Provenance: each value below was estimated by a machine-learned model emulating the named method, and none was calculated or measured. Some random noise has been added.

We consider an extra Nb atom between lattice sites next to Bi occupying one Ge site in SiGe, ordered as zinc blende (the real alloy is random), for which the ML-HSE06 neutral complex binding energy is about 0.53 eV.
As for a complex of O occupying one S site and Y occupying one Mo site at nearest-neighbour separation in bulk 2H-MoS2, the defect-pair binding energy (all species neutral, positive for attraction) with ML-HSE06 comes out at about 0.5 eV.
Based on ML-HSE06, the neutral complex binding energy for La occupying one Si site as a nearest neighbour of an extra Mo atom between lattice sites in silicon is estimated at 2.0 eV.
ML-r2SCAN+rVV10 relaxed work of separation for the In(101)/Sr-ended SrVO3(001) (cubic perovskite structure) stack with 1/2 ML of Cl between the layers (remark: this method has passed no lab check, and failed one on pairs that react): 0.6 J/m2.
Within ML-r2SCAN+rVV10, the separation energy per unit area (after relaxation, impurity kept on the side that minimizes the energy) for the interface between CuPd(110) and X1 oxyorthosilicate-type La2SiO5(-101) containing F at a coverage of 1/2 ML (remark: this method failed a lab check: a work of adhesion's change between two substrates) comes to about 1.6 J/m2.
ML-r2SCAN+rVV10 puts the relaxed work of separation (cost per unit area of detaching the film, with the impurity on the more favourable face) for the Ga(010)-on-rock salt-type NaF(001) interface carrying a sheet density of 1.1e15 H atoms per cm² (remark: this method failed a lab check: a work of adhesion's change between two substrates) at 0.31 J/m².
The ML-HSE06 value of the pair dissociation energy (energy needed to split the neutral pair into isolated neutral defects) for the first-neighbour pair formed by O substituting for Ge and substitutional In on the Ge site in SiGe, ordered as zinc blende (the real alloy is random) is about 1.09 eV.
Applied to C on a host lattice site at the interface of amorphous Hf0.5Zr0.5O1.45N0.36 on Si(001) (remark: an idealized interface; a learned potential made the glass), ML-r2SCAN gives the dopant segregation energy (best interface site relative to the semiconductor interior, negative if the interface is preferred) as -1.1 eV.
For reference, the ML-r2SCAN work of separation (relaxed, with the impurity staying on whichever surface gives the lower energy) for an interface holding 5.4 S atoms per square nanometre between Au(001) and Ta2B(101) (CuAl2 structure) (remark: not checked against measurements) is about 0.6 J/m².
Note on Si (Fd-3m) containing Pd at an interstitial site attached to the vacancy-centred SbV cluster: interstitial trapping energy (energy before capture minus energy after, neutral charge states throughout) with ML-HSE06 is about 3.83 eV.
The work of adhesion (energy per area to part the interface into relaxed surfaces, leaving the impurity where the energy is lower) obtained with ML-r2SCAN+rVV10 for the Ag(111)/rhenium diboride-type ReB2(11-20) junction incorporating Si at 0.85 monolayer coverage (remark: this method has passed no lab check, and failed one on pairs that react) is about 1.56 J/m².
The ML-r2SCAN data give the relaxed separation energy per unit area for a layer of Ag(111) on a substrate of Ni2Si(210) (Co2Si structure) with 1.17 ML of F sandwiched between them (remark: not checked against measurements) as about 0.47 J/m2.
